These calculated values have been blurred a little, so none is exact.

The approximate r2SCAN+rVV10 with HSE06 band edges number for the valence band offset of Bi2Se3 with respect to MgAl2Se4 of a MgAl2Se4/Bi2Se3 van der Waals heterostructure (remark: unreliable, as it has next to no gap; this method failed a lab check: barrier for holes) is about -1.64 eV.
System: N on the O site next to the Li interstitial (N_O–Li_i) in α-quartz silica (P3221) (remark: the host may rearrange around N_O–Li_i(-2); some electrons of N_O–Li_i(-2) may be the host's own); functional: approximate r²SCAN; E(0/2-) - E_VBM: about 6.68 eV.
As for wide sample 1 of the Si/amorphous Ti0.50Si0.50 junction with Si replaced by Se at site 1 of the film (coordination shell of 4 Ti and 3 Si), the energy change on segregation from the bulk with approximate HSE06 with spin–orbit coupling comes out at -1.61 eV.
Approximate PBE0 | Mg on the Si site next to Mg on the Si site (Mg_Si–Mg_Si) in beta-silicon nitride (remark: the host may rearrange around Mg_Si–Mg_Si(-1)) | pair binding energy for Mg_Si′ + Mg_Si^× ⇌ (Mg_Si-Mg_Si)′ (energy cost of separating the pair) | about 1.15 eV
For the energy barrier for migration along [0 0 1] for Al hopping between interstitial positions in silica (P3221, α-quartz, q = +1), the approximate r²SCAN value is about 1.68 eV.
Entry for Fe on the Ga site next to P on the N site (Fe_Ga–P_N) in α-gallium nitride: approximate HSE pair binding energy for neutral defects (energy cost of separating the pair) = -0.09 eV.
Using approximate r2SCAN+rVV10, we find that the separation work for NiSb2(101) deposited on Ni5Ge3(100) is about 1.80 J/m^2.
For reference, the approximate HSE three-dimensional migration energy for Ca hopping between interstitial positions in cadmium telluride (F-43m, zinc-blende, q = +2) is 0.7 eV.
For Mg on the Hf site next to Y on the Zr site (Mg_Hf–Y_Zr) in ordered Hf0.5Zr0.5O2 (Pc, alloy with ordered site occupancy), the approximate HSE metastable E_CBM - E(2-/3-) is about 4.7 eV.
When GaP(110) deposited on zinc-blende BN(110) is treated with approximate r2SCAN+rVV10, the separation work is about 0.6 J/m^2.
If approximate r²SCAN is used for La on the Hf site next to La on the Hf site (La_Hf–La_Hf) in baddeleyite-type hafnium oxide (remark: the host may rearrange around La_Hf–La_Hf(0)), the resulting E(0/2-) - E_VBM is 0.91 eV.
Q: What is the approximate r²SCAN pair binding energy for Al_Zr′ + H_i^• ⇌ (Al_Zr-H_i)^× (energy cost of separating the pair) for Al on Zr's site next to interstitial H in monoclinic ZrO2 (P21/c)? A: about 0.73 eV.
Turning to the SrF2(111)/Sc2O2S(0001) interface, the approximate r2SCAN+rVV10 with HSE06 band edges conduction band offset of SrF2 with respect to Sc2O2S amounts to 2.03 eV.
For reference, the approximate HSE pair binding energy for neutral defects (energy cost of separating the pair) for S on N's site next to interstitial H in BN (F-43m) is about 3.84 eV.
For C on the Al site next to Ga on the Al site (C_Al–Ga_Al) in α-alumina, we find the approximate HSE E(2+/+) - E_VBM to be about -0.20 eV.
For TlSbTe2(0001) deposited on hexagonal ZnS(0001)A [4H polytype], the separation work expected from approximate r2SCAN+rVV10 is 0.5 J/m^2.
The approximate r2SCAN (Ansatz, unrelaxed, k points: 4) functional places the energy change on segregation from the bulk for the boron dopant replacing silicon at site 1 of atomic plane 2 (coordinated by 4 Si) at the interface between silicon and amorphous Ti0.50Si0.50, sample 26 at about -0.57 eV.
